Neural-network predictions for possibly hypothetical materials:

TiOCl2 bilayer
functional: ML-r2SCAN+rVV10
remark: this method failed a lab check
work of adhesion: 0.20 J/m^2